{"formula": "monoclinic CaSn(SeO3)2", "sg": "C2/c", "xc": "ML-r2SCAN shifted to the HSE06 gap", "photovoltaic efficiency limit of a 0.5 μm film from direct optical transitions [%]": 0.1}
{"formula": "orthorhombic BeGa2Te4", "sg": "Amm2", "xc": "ML-DFT-HSE06", "estimated E_g (direct) [eV]": 1.22}
{"formula": "rhombohedral Ag2Zn4Al", "sg": "R-3m", "xc": "ML-DFT-r2SCAN", "imaginary permittivity ε″ at 633 nm": 18.5}
{"formula": "orthorhombic Ag2Zn2S3", "sg": "F222", "xc": "ML-r2SCAN+rVV10", "average volume per atom [A^3/atom]": 19.7}
{"formula": "orthorhombic Ca2RhIr4B4", "sg": "Fmmm", "xc": "ML-DFT-r2SCAN", "largest principal value of ω_p [eV]": 3.74}
{"formula": "tetragonal YAg3B", "sg": "P4mm", "xc": "ML-DFT-r2SCAN", "largest principal value of ω_p [eV]": 5.38}
{"formula": "P4/mmm FePd(001) on top of P-3m1 SiTe2(0001)", "xc": "ML-r2SCAN+rVV10", "contact potential [eV]": -0.52}
{"formula": "trigonal TlGaTeO6", "sg": "P-31c", "xc": "ML-DFT-r2SCAN", "basal-plane hole effective mass [m_e]": 7.1}